This document contains no calculations or measurements, only machine-learned estimates of what each named method would give. Some random noise has been added.

Modelling the Cr(110)/Ti-terminated Ti5Si3(0001) interface after the addition of 0.64 ML of chlorine (remark: this method has passed no lab check, and failed one on pairs that react) with ML-r2SCAN+rVV10, one finds that the relaxed separation work is about 0.8 J m⁻².
Result for OsB2(210) coated with Ir(111), with 8.8 atoms of fluorine per square nanometre at the boundary (remark: not checked against measurements), ML-r²SCAN level, film-substrate work of separation (including relaxation, with the impurity remaining on the surface where it is more stable): 0.5 J m⁻².
ML-r²SCAN relaxed work of separation (cost per unit area of detaching the film, with the impurity on the more favourable face) for K(110) on TiAl-terminated Ti3AlC(001) with carbon at 2.9 atoms per nm² where the two meet (remark: not checked against measurements): 0.7 J m⁻².
The value we adopt for the ML-r2SCAN+rVV10 work of adhesion (energy per area to part the interface into relaxed surfaces, leaving the impurity where the energy is lower) of CuPd(110) in contact with RuO2(100) across an interface containing aluminum at a dose of 3.1e14 cm^-2 (remark: this method has passed no lab check, and failed one on pairs that react) is about 1.6 J m⁻².
For the Na(110)/N-terminated tungsten carbide-structured TaN(0001) interface after the addition of aluminum impurities at 1.2e15 cm⁻² (remark: this method has passed no lab check, and failed one on pairs that react), the relaxed work of separation (impurity left on the energetically preferred surface) expected from ML-r2SCAN+rVV10 is about 1.53 J m⁻².
